Estimates for ideal, clean interfaces

surrogate r²SCAN+rVV10 gives P4/mmm CuAu(110) on a Pm-3m ZrRu(100) substrate a work of separation of 3.6 J m-2.
surrogate r²SCAN+rVV10 gives I-4 Ni3P(110) on a R-3m Bi4Se3(0001) substrate a work of separation of 1 J m-2.
surrogate r²SCAN+rVV10 predicts that P-62m Pd2Si(10-10) on P4/mbm RbAlF4(100) (remark: this method failed a lab check: work of separation) has a work of separation of 0.4 J m-2.
surrogate r²SCAN+rVV10 gives Pm-3n Nb3Au(100) on a F-43m InP(100) substrate (remark: this method failed a lab check: work of separation) a work of separation of 3.3 J m-2.
surrogate r²SCAN+rVV10 predicts that Pnma Sr2Si(010) on a C2/c Y2SiO5(11-1) substrate has a work of separation of 1.5 J m-2.
surrogate r²SCAN+rVV10 predicts that I41md NbP(103) on P6/mmm YSi2(10-11) has a work of separation of 1.9 J m-2.
surrogate r²SCAN+rVV10 gives P-4m2 InGaP2(112) [zincblende (110)] on an I41/amd TiO2(112) substrate a work of separation of 0.4 J m-2.
surrogate r²SCAN+rVV10 predicts that P4/mmm FeNi(100) on a Fm-3m CaO(100) substrate (remark: this method failed a lab check: work of separation) has a work of separation of 1.2 J m-2.
surrogate r²SCAN+rVV10 gives Aea2 Si2CN4(100) on R-3m LiCoO2(0001) a work of separation of 0.5 J m-2.
surrogate r²SCAN+rVV10 predicts that P63/mmc Co(0001) on a Pmna PdP2O6(210) substrate (remark: this method failed a lab check: work of separation) has a work of separation of 1.4 J m-2.
surrogate r²SCAN+rVV10 predicts that Pm-3m PrMg(100) on an Im-3m V(100) substrate has a work of separation of 2.7 J m-2.
surrogate r²SCAN+rVV10 gives Cmcm YSi(111) on a Pbcn Mo2C(101) substrate a work of separation of 3.3 J m-2.
surrogate r²SCAN+rVV10 predicts that Mg(0001) on a PtSi(011) substrate (remark: this method has passed no lab check, and failed one on pairs that react) has a work of separation of 2 J m-2.
surrogate r²SCAN+rVV10 gives P-4m2 InGaSb2(100) [zincblende (110)] on a Pm-3m Rb3AuO(110) substrate a work of separation of 0.5 J m-2.
surrogate r²SCAN+rVV10 predicts that F-43m ScNiSb(110) on a F-43m NdPdBi(110) substrate has a work of separation of 1.9 J m-2.
surrogate r²SCAN+rVV10 predicts that Im-3m V(110) on a Fd-3m La2Sn2O7(100) substrate (remark: this method failed a lab check: work of separation) has a work of separation of 3.7 J m-2.
surrogate r²SCAN+rVV10 predicts that Pm-3m HoMg(100) on a R-3m KDyS2(10-11) substrate (remark: this method failed a lab check: work of separation) has a work of separation of 1 J m-2.
surrogate r²SCAN+rVV10 gives P42/nmc ZrO2(001) on I-43d Sc4C3(100) a work of separation of 2 J m-2.
surrogate r²SCAN+rVV10 predicts that P-6m2 TaN(10-11) on an I4/mcm AgAuF4(100) substrate (remark: this method failed a lab check: work of separation) has a work of separation of 5.2 J m-2.
surrogate r²SCAN+rVV10 gives Pmmn Ag3Sn(001) on a Pnma Ca2Si(001) substrate (remark: this method failed a lab check: work of separation) a work of separation of 1.4 J m-2.
surrogate r²SCAN+rVV10 predicts that P63/mmc ScTe(10-10) on a P-3m1 HfTe2(0001) substrate has a work of separation of 0.2 J m-2.
surrogate r²SCAN+rVV10 predicts that P63/mmc Mg(0001) on Pbcn FeAl3Si2(110) has a work of separation of 1.7 J m-2.
surrogate r²SCAN+rVV10 predicts that Fd-3m MgSc2S4(110) on a P-43m Cu3VS4(110) substrate has a work of separation of 1.4 J m-2.
surrogate r²SCAN+rVV10 predicts that Pm-3m FeRh(110) on a P63/mcm Zr5Al3C(10-11) substrate has a work of separation of 3.5 J m-2.
surrogate r²SCAN+rVV10 predicts that P3221 SiO2(10-10) on an I4/mmm Bi2O2Se(112) substrate has a work of separation of 1.5 J m-2.
surrogate r²SCAN+rVV10 predicts that Pm-3m ScPt(110) on a C2/m Pt3Si(10-1) substrate has a work of separation of 3.5 J m-2.
surrogate r²SCAN+rVV10 gives P213 RhSi(110) on F-43m BP(110) (remark: this method failed a lab check: work of separation) a work of separation of 2.3 J m-2.
surrogate r²SCAN+rVV10 gives P4/mmm TiAl(101) on a P42/mnm MoO2(001) substrate a work of separation of 3.2 J m-2.
surrogate r²SCAN+rVV10 predicts that F-43m BAs(111)B on a P3m1 CuScS2(11-20) substrate has a work of separation of 1.4 J m-2.
surrogate r²SCAN+rVV10 predicts that Cmcm CrB(010) on C2/m As2Te3(100) (remark: this method failed a lab check: work of separation) has a work of separation of 3.1 J m-2.
surrogate r²SCAN+rVV10 gives P63/mmc Pt2B(0001) on a P63/mmc Hf(10-11) substrate a work of separation of 4.9 J m-2.
surrogate r²SCAN+rVV10 gives I4122 CdAs2(100) on a C2/c Ta2O5(100) substrate a work of separation of 0.6 J m-2.